Machine-learning estimates, not calculations

With ML-HSE06, we obtain for hafnium replacing an aluminum atom next to a S_O substitution in α-Al2O3 [R-3c] (remark: shallow levels aren't counted) a thermodynamic -1/-2 level above the valence band of 7.92 eV.

Calculations on Re on Hf's site next to interstitial N in baddeleyite-type HfO2 with ML-predicted HSE06 (remark: shallow levels aren't counted) yield a transition level above valence band (-1/-2) of 3.63 eV.

Calculations on the Na interstitial directly beside the Y-on-Zr substitution in baddeleyite (ZrO2) with estimated HSE06 (remark: shallow levels aren't counted) yield a location of ε(+1/0) above the valence band edge of 0.36 eV.

With surrogate HSE06, we obtain for a complex of B at a site normally held by Si and Zn substituting for Si at nearest-neighbour separation in β-SiC (remark: shallow levels aren't counted) a transition level for -2/-3 relative to the VBM of 1.83 eV.

With surrogate HSE06, we obtain for a nearest-neighbor pair of a C_i interstitial and substitutional W on the Al sublattice in w-AlN (remark: shallow levels aren't counted) a (+5/+3) level measured from the valence band maximum of 0.17 eV.

Calculations on interstitial Mn with an interstitial Cr atom as its nearest neighbour in diamond cubic Si [Fd-3m] with surrogate HSE06 (remark: shallow levels aren't counted) yield a transition level above valence band (+2/+1) of 0.37 eV.

Calculations on the Ti_Ga-Ga_i complex in β-Ga2O3 with surrogate HSE06 (remark: shallow levels aren't counted) yield a ε(+4/+3) above the valence band maximum of 2.2 eV.

Calculations on the B_Si-Fe_Si complex in zinc-blende SiGe (an ordered alloy) with estimated HSE06 (remark: shallow levels aren't counted) yield a +1/0 level, VBM-referenced of 0 eV.